Surrogate-model predictions (not calculations)

We ran ML-r²SCAN+rVV10 with HSE06 band edges on the F-43m ZnSe(111)B/P2_1/m Zn3Mo2O9(001) heterointerface, coincidence cell 2 and found that its valence offset (film less substrate) is 2.00 eV. When the Fm-3m SnF3(100)/Fd-3m Gd2Ti2O7(100) heterointerface is calculated with ML-r²SCAN+rVV10 with HSE06 band edges (remark: 4f levels left out), the valence offset (film less substrate) is 0.65 eV.